The numbers that follow are not calculations or measurements: all are machine-learned estimates of what the specified method would give. Some random noise has been added.

Within the surrogate r2SCAN approximation, the interfacial work of separation for the Au(111)/Ti-ended 211 MAX-type Ti2SC(0001) boundary decorated with O at 0.67 monolayer coverage (remark: not checked against measurements) takes the value about 0.24 J/m².
When a cluster of two B and two S substituted next to a vacancy in Si (Fd-3m) is treated with surrogate HSE06, the total association energy (energy released when the vacancy and all dopants come together, all species neutral) is 7.0 eV.
The surrogate r2SCAN value of the interfacial dopant segregation energy for one Ni atom in an interstitial position at the interface that Si(001) forms with amorphous Ga2O3 (remark: an idealized interface; a learned potential made the glass) is -0.7 eV.
If you need the work of separation (relaxed separated slabs minus the joined interface, per unit area, with the impurity on its preferred side) for W(110)/LaAlO3(11-20) (rhombohedral perovskite structure) with 6.2 atoms/nm² of S between film and substrate (remark: not checked against measurements), surrogate r2SCAN gives 0.18 J/m2.
Within the surrogate r2SCAN approximation, the work of adhesion (energy per area to part the interface into relaxed surfaces, leaving the impurity where the energy is lower) for Co(0001) in contact with CaF2(111) (fluorite structure) across an interface containing 2.6e14 Cl atoms per square centimetre (remark: not checked against measurements) takes the value 0.1 J/m².
[surrogate r2SCAN+rVV10] The work of separation after relaxation for Ag(111) on YB6(111) (calcium hexaboride structure) with Ti impurities at 6.9e14 cm⁻² trapped beneath the film (remark: this method has passed no lab check, and failed one on pairs that react) is 2.6 J/m².
For the segregation energy per dopant atom for the C_i defect at the AuGa2/SiGe(001) interface (remark: an idealized interface), the surrogate r2SCAN value is -1.6 eV.
Note on the nearest-neighbour configuration of the Co_i defect and Zr at a site normally held by Si in Si (Fd-3m) (remark: all defects neutral): binding energy with surrogate HSE06 is 1.6 eV.
The surrogate r2SCAN prediction for the segregation energy per atom (most stable interface position minus a position inside the semiconductor) of Se on a host lattice site at the interface that Si(001) forms with Hf3Si2 (U3Si2 type) (remark: an idealized interface) is about -2.20 eV.
This section concerns a complex of one vacancy and two Bi and two Ga on adjoining lattice sites in Ge (Fd-3m) (remark: all defects neutral), whose cumulative binding energy in surrogate HSE06 is 4.23 eV.
Our surrogate r2SCAN estimate of the relaxed separation work for Ni(111) on cubic perovskite-type KTaO3(110) with P at 1/2 monolayer coverage between them (remark: not checked against measurements) is 0.77 J/m2.
[surrogate HSE06] The pair binding strength (energy by which the neutral pair lies below its separate neutral constituents) for Ge (Fd-3m) with a single Co atom replacing Ge sitting right next to the Ba-on-Ge substitution is 1.3 eV.
The neutral binding energy (referenced to the two isolated neutral defects, positive if pairing is favoured) that surrogate HSE06 assigns to an interstitial Ni atom paired with Mg at a site normally held by Be at nearest-neighbour distance in BeO (P63mc) is 0.6 eV.
Note that the surrogate HSE06 neutral-pair binding energy (positive when the pair is more stable than its separate neutral parts) for one S atom in place of a host As atom paired with the W interstitial at nearest-neighbour distance in AlAs (F-43m) is 0.09 eV.
